Crystal  Space group  System  Method  Remark  Result
monoclinic Ag₂CdO₃SiTe  Cm  gallium replacing silicon (GaSi)  an ML model of the study of a defect (r2SCAN, against HSE06's band edges)  further charges may be stable  mid-gap defect formation energy in the most favourable chemical-potential limit 0.51 eV
orthorhombic CaO₅Ti₂  Pbam  lithium replacing calcium (LiCa), at the chemical potential limit most favorable to the defect  ML-r2SCAN with HSE06 band edges  further charges may be stable  defect formation energy E^f for a mid-gap Fermi level 1.13 eV
Ag1 Al1 Hg2 Se4  #82  substitutional Tm impurity at the Ag site, growth conditions most conducive to defect formation  ML-r2SCAN+rVV10 with HSE06 band edges  further charges may be stable  defect formation energy E^f for a mid-gap Fermi level 0.71 eV
trigonal CaIr₂P₂  P3₂21  hydrogen interstitial defect (Hᵢ), at the chemical potential limit most favorable to the defect  ML-r2SCAN with HSE06 band edges  further charges may be stable  defect formation energy E^f for a mid-gap Fermi level 1.28 eV
La3Ga5O12  Ia-3d  Ag on La's site  an ML model of the study of a defect (r2SCAN, against HSE06's band edges)  further charges may be stable  mid-gap defect formation energy in the most favourable chemical-potential limit 1.97 eV
In4GeS4  Pa-3  Co on Ge's site  an ML model of the study of a defect (r2SCAN, against HSE06's band edges, with one trapped carrier's self-interaction removed)  further charges may be stable  mid-gap defect formation energy in the most favourable chemical-potential limit 2.44 eV
Mg2Mo3O8  P63mc  Al on Mg's site, in the growth that favours it most  ML-r2SCAN with HSE06 band edges  further charges may be stable  defect formation energy E^f for a mid-gap Fermi level -0.28 eV
monoclinic AlBiIn₂S₆  C2/c  interstitial sulfur (Sᵢ), at the chemical potential limit most favorable to the defect  ML-r2SCAN+rVV10 with HSE06 band edges  further charges may be stable  defect formation energy E^f for a mid-gap Fermi level 0.82 eV
monoclinic Ti(SO₃)₂ (titanium(IV) sulfite)  P2₁/c  lithium replacing sulfur (LiS), at the chemical potential limit most favorable to the defect  ML-r2SCAN with HSE06 band edges  further charges may be stable  defect formation energy E^f for a mid-gap Fermi level 2.52 eV
trigonal FeS₁₄Si₂Y₆  P3  iron vacancy (VFe), at the chemical potential limit most favorable to the defect  ML-r2SCAN+rVV10 with HSE06 band edges  further charges may be stable  defect formation energy E^f for a mid-gap Fermi level 0.15 eV
tetragonal Ga₂InSb₃  I4̄m2  antimony-on-indium antisite (SbIn), at the chemical potential limit most favorable to the defect  ML-r2SCAN+rVV10 with HSE06 band edges  further charges may be stable  defect formation energy E^f for a mid-gap Fermi level 1.28 eV
zinc silicate phase IV  -  manganese replacing zinc (MnZn)  an ML model of the study of a defect (r2SCAN, against HSE06's band edges)  further charges may be stable  mid-gap defect formation energy in the most favourable chemical-potential limit 0.01 eV